ML-r²SCAN+rVV10 with HSE06 band edges predicts that PbFCl-type BaHBr(001) on trigonal HfS2(0001) has a VBO (BaHBr relative to HfS2) of 0.53 eV. ML-r²SCAN+rVV10 with HSE06 band edges predicts that trigonal BeF2(10-10) on cubic BAs(110) has a VBO (BeF2 relative to BAs) of -6.78 eV. ML-r²SCAN+rVV10 with HSE06 band edges gives tetragonal Cu2ZnSnSe4(100) on tetragonal Zr3GeO8(101) a VBO (Cu2ZnSnSe4 relative to Zr3GeO8) of 2.93 eV. ML-r²SCAN+rVV10 with HSE06 band edges predicts that cubic CsF(100) on tetragonal AlGaAs2(100) [zincblende (110)] has a VBO (CsF relative to AlGaAs2) of -2.69 eV.